compound & symmetry & system & theory & remark & result \\
\hline
CaY2Sc5Ag5 & P-1 & - & ML-r²SCAN & - & plasma frequency 2.1 eV \\
Ta2Sn3 & Cmce & (111) surface & ML-r²SCAN & - & adsorption energy of O by r2SCAN -1.8 eV \\
orthorhombic Ba$_{4}$CuAlSb$_{4}$ & #23 & - & ML-HSE06 with spin-orbit coupling where it matters, over all directions & - & electron effective mass 0.5 m_e \\
orthorhombic NiRhTaTe$_{2}$ & #62 & - & ML-r²SCAN & - & estimated band gap 0.0 eV \\
Pm-3m Ba3SnO(110) on P63/mmc Ho(0001), fit 3 & - & - & ML-r2SCAN+rVV10 & this method failed a lab check & work of separation 0.9 J/m² \\
monoclinic Ti$_{12}$H$_{14}$CuN$_{4}$O$_{5}$ & #5 & - & ML-r2SCAN+rVV10 & without LO-TO splitting & highest zone-center phonon 1902 cm-1 \\
trigonal CrMnSbO$_{6}$ & #149 & - & ML-r2SCAN+U & without LO-TO splitting & highest zone-center phonon 730 cm-1 \\
rhombohedral In$_{6}$N$_{3}$S$_{2}$ & #166 & - & ML-r2SCAN+rVV10 & - & shear modulus 33 GPa \\